compound & space group & theory & predicted band gap [eV] \\
\hline
Y$_{2}$ScPtAu$_{3}$Ge$_{2}$ & Pm & ML-r²SCAN & 0.0 \\
AlAu$_{2}$Ag & P3m1 & ML-r²SCAN & 0.0 \\